Values estimated by a neural network for possibly hypothetical materials:

We ran ML-r²SCAN on NaAuSe₃S (space group P2₁/m, monoclinic) and found that its effective mass of a hole (m*_h) is 1.0 m₀.

When a neutral Be vacancy in Mg3Be3Te2S4 (space group Cc) (Be-rich) is calculated with ML-r2SCAN+rVV10, the E_form is 3.4 eV.

When Y₂NiSi (space group Amm2, orthorhombic) is calculated with ML-r²SCAN, the incompressibility is 82 GPa.

When Ba₂YZn₄In₅Ag₃ (space group R32, rhombohedral) is calculated with ML-r²SCAN, the plasma frequency is 3.6 eV.

When Au(111) on BeO(10−10) (wurtzite structure) is calculated with ML-r2SCAN+rVV10 with HSE06 band edges, the n-SBH is 5.9 eV.

We ran ML-r2SCAN+rVV10 with HSE06 band edges on the single-layer ZrS₃/Tl(0001) interface (remark: this method failed a lab check) and found that its n-SBH is 0.0 eV.

When a MgNi gate on a-SiO₂ is calculated with ML-r²SCAN (remark: a learned potential made the glass; this method failed a lab check), the gate electrode EWF is 3.4 eV.

When a-Sn–W–Al–O (17.3 at.% Sn, 8.5 at.% W, 5.7 at.% Al and 68.6 at.% O) is calculated with ML-r2SCAN with HSE06's shift (remark: a learned potential made the glass; this method failed a lab check), the estimated optical band gap E_g from the Tauc plot is 3.7 eV.

We ran ML-r²SCAN on a-Al–Y–Si–O (22 at.% Al, 9.7 at.% Y, 6.9 at.% Si and 61.4 at.% O) (remark: a learned potential made the glass) and found that its ΔE_form is -3.3 eV/atom.

We ran ML-HSE06 on V_Se in Dy₂Sc₃P₅Se₁₅S₅ (space group P2/c, monoclinic) (remark: further charges may be stable; 4f levels left out) and found that its (+1/0) level relative to the valence band maximum is 0.5 eV.

We ran ML-r²SCAN on a (112̄1)-oriented surface of BaCu₃Ge₂ (space group P6/mmm, hexagonal) and found that its workfunction is 3.2 eV.

We ran ML-r2SCAN+rVV10 on Nd4Si4O5N6 (space group P213) and found that its G is 65 GPa.

When Ca₂Cu₂Sn (space group Immm, orthorhombic) is calculated with ML-r²SCAN, the plasma frequency is 3.2 eV.

When diffusion of interstitial Ga in Ga₂SbAs (space group P4̄m2, tetragonal) (path: the easiest) is calculated with ML-r2SCAN+rVV10 on a learned potential's paths, the migration energy is 0.6 eV.

We ran ML-r2SCAN and HSE06 on In₃WO₆(BO₃) (space group P6₃, hexagonal) and found that its low-frequency dielectric constant is 13.

We ran ML-r²SCAN on NH4NaK2(SeO4)2 (space group C2) and found that its G is 13 GPa.

We ran ML-r²SCAN on KZn₂O₂F (space group Cmc2₁, orthorhombic) and found that its formation energy from the elements is -1.9 eV/atom.

We ran an ML model of a dielectric-dependent hybrid with spin–orbit coupling on LaScO3/Sr0.5Pb0.5Zr0.75Ti0.25O3 on BiAl0.25Sc0.75O3(001) (remark: this method failed a lab check) and found that its E_c(second layer) - E_c(first layer) is -1.9 eV.

We ran ML-HSE06 on a (100)-oriented surface of BaSc₂CoO₅ (space group Pnma, orthorhombic) (from the bulk band edges) and found that its IP is 4.7 eV.

When Nd₆Mg₃Sn₄Ge₂ (space group P4/mbm, tetragonal) is calculated with ML-r²SCAN, the G is 42 GPa.

When CdGaSbSe (space group R3m) is calculated with ML-HSE06 with spin-orbit coupling where it matters, averaged at 300 K, over all directions, the ⟨m_h*⟩ (HSE06) is 0.28 m₀.

When the hexagonal CuAlO₂(101̄0)/Ba₄As₂O(001) heterojunction is calculated with ML-r2SCAN+rVV10 with HSE06 band edges, the E_v(film) - E_v(substrate) is -2.0 eV.

When a-Si–Hf–La–O (25.2 at.% Si, 7 at.% Hf, 1.3 at.% La and 66.4 at.% O) is calculated with ML-r2SCAN+rVV10 (remark: a learned potential made the glass), the per-atom formation energy is -3.1 eV/atom.

When a (0001)-oriented surface of Co₈Ni₅ (space group R3̄m, rhombohedral) is calculated with ML-r²SCAN, the surface energy is 2.1 J/m^2.